Values estimated by a neural network (not calculations):

We ran ML-DFT (r2SCAN) on BaY2Zn4 (Immm) and found that its mean interband ε2 from 800 to 2500 nm is 39.0.
When Ga₂MgY₄La₁₅S (Imm2) is calculated with ML-DFT (r2SCAN), the mean interband ε2 from 800 to 2500 nm is 53.2.
When Ag₂Ni₃ZnV₂Al (C2) is calculated with ML-DFT (r2SCAN), the mean interband ε2 from 800 to 2500 nm is 42.0.
We ran ML-DFT (r2SCAN) on Pt₃ScCa₂As₄ (P4̄m2) and found that its mean interband ε2 from 800 to 2500 nm is 19.6.
When Au₂Ag₁₅Ni (I2₁3) is calculated with ML-DFT (r2SCAN), the mean interband ε2 from 800 to 2500 nm is 38.5.
When Ga₂ZnPdSr (I4̄m2) is calculated with ML-DFT (r2SCAN), the mean interband ε2 from 800 to 2500 nm is 25.8.
We ran ML-DFT (r2SCAN) on Pd₁₃Cu₄Li₂ (P3̄m1) and found that its mean interband ε2 from 800 to 2500 nm is 45.1.
We ran ML-DFT (r2SCAN) on AlZn₃Ir₂ (C2/c) and found that its mean interband ε2 from 800 to 2500 nm is 28.9.
When Al₅TiMg₂ (I4/mmm) is calculated with ML-DFT (r2SCAN), the mean interband ε2 from 800 to 2500 nm is 46.7.
We ran ML-DFT (r2SCAN) on Ca3La2Ge5Sb5 (P-3m1) and found that its mean interband ε2 from 800 to 2500 nm is 15.8.
When InHfCr₂ (Fm3̄m) is calculated with ML-DFT (r2SCAN), the mean interband ε2 from 800 to 2500 nm is 18.8.
When Sc₆P₃OTe₂ (C2/m) is calculated with ML-DFT (r2SCAN), the mean interband ε2 from 800 to 2500 nm is 8.6.
When Au₃Ag₂AlMg (P3̄m1) is calculated with ML-DFT (r2SCAN), the mean interband ε2 from 800 to 2500 nm is 33.7.
We ran ML-DFT (r2SCAN) on Sr16Zn9Sn3Pd6Au2 (P-3m1) and found that its mean interband ε2 from 800 to 2500 nm is 32.6.
When Zr₄Ru₄Nb (I4/mmm) is calculated with ML-DFT (r2SCAN), the mean interband ε2 from 800 to 2500 nm is 32.8.
We ran ML-DFT (r2SCAN) on Cu₄ScF₉ (P2/c) and found that its mean interband ε2 from 800 to 2500 nm is 0.5.